Properties predicted by machine learning for known or invented materials (not first-principles results)

When Zr7SnN10 (space group C2) is calculated with ML-DFT (r2SCAN), the static permittivity is 53.7.
When an Ir$_{12}$GaZn$_3$Ca$_8$(0001) slab (space group R-3m) is calculated with ML-RPBE, the adsorption energy of H by RPBE is -0.71 eV.
We ran ML-r2SCAN+rVV10 on a-Nb–Si–C (57 at.% Nb, 19 at.% Si and 24 at.% C, ρ = 2.609 g/cm³) (remark: a learned potential made the glass) and found that its formation energy is -0.13 eV/atom.
We ran ML-r2SCAN with HSE06 band edges on F on O's site in BiInO3 (space group Pna21) (remark: further charges may be stable) and found that its transition level above valence band (+1/0) is 3.35 eV.
When La2CoCrO6 (space group R-3) is calculated with ML-r2SCAN+U, the mean electron mass is 1.26 m_e.
We ran ML-r2SCAN+rVV10 on rutile-type IrO$_2$ (100)/orthorhombic WP$_2$ (010) (remark: this method failed a lab check) and found that its work of separation is 2.34 J/m².
We ran ML-r2SCAN+rVV10 with HSE06 band edges on LiF (001) with a NiAl (110) overlayer and found that its electron barrier is 5.70 eV.
When Pd$_2$Cu$_6$O$_{15}$ (space group Pm) is calculated with ML-DFT (r2SCAN), the bulk modulus is 117 GPa.
We ran ML-r2SCAN, quasi-harmonic to first order on B$_{10}$O$_9$N$_4$ (space group P-62m) and found that its mean linear thermal expansion at 300 K by r2SCAN is 3.3 10⁻⁶/K.
We ran ML-r2SCAN+U on FeNdGdTiO$_6$ (space group Pc) (remark: without LO-TO splitting) and found that its top optical phonon is 692 cm-1.
When Pt$_2$Ga$_{12}$CaSr (space group C2) is calculated with ML-DFT (r2SCAN), the plasma frequency is 3.92 eV.
When P on S's site in MnGaSeS (space group I212121) (in the growth that favours it most) is calculated with ML-r2SCAN with HSE06 band edges (remark: further charges may be stable), the formation energy with Fermi level in mid gap is 0.75 eV.
When a Sn$_4$AgGa$_4$Li$_3$Te$_4$S$_{12}$(110) slab (space group Cc) (from the bulk band edges) is calculated with ML-hybrid DFT (HSE06), the ionization energy is 6.25 eV.
When SrMn2O6 (space group C2/m) is calculated with ML-r2SCAN+U, the bulk modulus is 105 GPa.
When Ga$_4$PdCo$_3$ (space group Pmn2$_1$) is calculated with ML-DFT (r2SCAN), the energy of formation is -0.22 eV/atom.
When the interface of In$_x$Ga$_{1-x}$As (x = 0.8125) with In$_{0.1875}$Al$_{0.6875}$Ga$_{0.125}$Sb grown on In$_{0.5625}$Ga$_{0.4375}$Sb(001) is calculated with ML-HSE06 + SOC (remark: this method failed a lab check), the hole barrier from the first layer into the second is -0.04 eV.
We ran ML-r2SCAN+rVV10 on Ag2 Be1 Br4 (space group I$\bar{4}$2m) and found that its mean electron mass is 0.33 m_e.
We ran ML-r2SCAN0 on AlSc$_2$LaBa$_2$O$_8$ (space group Pmc2$_1$) (remark: without LO-TO splitting) and found that its top optical phonon is 828 cm-1.
We ran ML-DFT (r2SCAN) on a Zn$_2$AgGd$_3$(110) slab (space group P4/mmm) and found that its work function is 3.41 eV.
When Fe$_2$ZnBe$_3$Te$_6$ (space group Pc) is calculated with ML-r2SCAN+rVV10, the bulk modulus is 54 GPa.
We ran ML-DFT (PBEsol) on Nb$_8$LaB$_6$C$_6$ (space group Cmcm) and found that its phonon-limited resistivity at 300 K is 54 μΩ cm.
We ran ML-r2SCAN+rVV10 with HSE06 band edges on cubic C (100) deposited on cuprite Cu$_2$O (110), fit 2 and found that its valence offset (film less substrate) is -0.36 eV.
When the (101) surface of SrPbW2O8 (space group I-4) (from the bulk band edges) is calculated with ML-hybrid DFT (HSE06), the ionization energy is 6.52 eV.
We ran ML-DFT (r2SCAN) on Sr$_7$GeB$_6$O$_{18}$ (space group R-3) and found that its hole mass is 16.4 m_e.